{"formula": "amorphous W92Cu8 oxynitride with 46% N", "xc": "ML-r2SCAN with HSE06's shift", "remark": "a learned potential made the glass; this method failed a lab check", "predicted Tauc gap [eV]": 2.91}
{"formula": "junction between La0.5Bi0.5Al0.25Sc0.75O3 and SrZrO3 on KTaO3(001)", "xc": "an ML model of a dielectric-dependent hybrid + spin-orbit coupling", "remark": "this method failed a lab check", "electron barrier from the first layer into the second [eV]": 0.87}
{"formula": "MnP6Pd2O15 (11-20)", "sg": "P63mc", "xc": "ML-r2SCAN", "ionization energy [eV]": 6.38}
{"formula": "K6HBr5", "sg": "C2/m", "xc": "ML-r2SCAN+rVV10", "hole mass [m_e]": 17.5}
{"formula": "amorphous Ga30La10Te60", "xc": "ML-r2SCAN+rVV10", "remark": "a learned potential made the glass", "density [g/cm³]": 5.48}
{"formula": "WMoSe2S2 (10-10)", "sg": "P-6m2", "xc": "ML-r2SCAN+rVV10", "ionization energy [eV]": 5.12}
{"formula": "tetragonal SrWO4(001) grown on hexagonal Cd(0001)", "xc": "ML-r2SCAN+rVV10", "remark": "this method failed a lab check", "work of separation [J/m²]": 0.51}
{"formula": "KCuHfTe3", "sg": "P21/m", "xc": "ML-r2SCAN+rVV10", "energy of formation [eV/atom]": -0.91}